# Estimates from a network trained on simulations for real and hypothetical materials

Within ML-DFT (r2SCAN), the ZrPtZn3 (001) surface (#11) is found to have an E_ads(F) from r2SCAN of -1.4 eV. Within ML-r²SCAN with HSE06 band edges, the HfPt3–Ge(111) interface (remark: this method failed a lab check) is found to have a Φ_Bn of 0.7 eV. a HoTe(100) contact to InSb(110) was studied in ML-r²SCAN+rVV10 with HSE06 band edges (remark: this method failed a lab check; 4f levels left out), where its Φ_Bn equals -0.2 eV. Within ML-r²SCAN+U, NaNiPO4 (#9) is found to have an estimated bandgap energy of 3.7 eV. Within ML-r²SCAN+rVV10, PtS2(0001) with a cubic GeTe(111) overlayer (remark: this method failed a lab check) is found to have an ideal work of separation of 0.4 J/m². Sc3BiH3Si2 (#189) was studied in ML-DFT-PBEsol, where its ΔE_f equals -0.6 eV per atom. A dilute V impurity in Mo (#229) was studied in ML-DFT (r2SCAN), where its enthalpy of dissolution of the solute from its elemental form equals -0.5 eV. Within ML-DFT (r2SCAN), Hf8Ni3Mg (#123) is found to have a ΔE_f of -0.2 eV per atom. Within ML-hybrid DFT (HSE06), RbKThCl6 (#163) is found to have an estimated bandgap energy of 6.6 eV. the MgTi8O16 (011) surface (#1) was studied in ML-r²SCAN+U, where its surface energy γ equals 0.9 J/m². the CaBiZnPO6 (102) surface (#4) was studied in ML-DFT (r2SCAN), where its VBM depth below vacuum equals 5.8 eV. the Mg7In6Te6Se3S (11-20) surface (#156) was studied in ML-r²SCAN+rVV10, where its surface energy γ equals 0.5 J/m².